Compound & Symmetry & Theory & CBM effective mass [m_e] \\
\hline
Na26InNb7O32 & No. 1 & ML-r2SCAN meta-GGA & 0.97 \\
SeOCl2 & No. 29 & ML-r²SCAN+rVV10 & 2.16 \\
CuZn2GaSe4 & No. 82 & ML-r²SCAN+rVV10 & 0.113 \\
Si32H22F2Se6NiS4 & No. 2 & ML-r²SCAN+rVV10 & 2.09 \\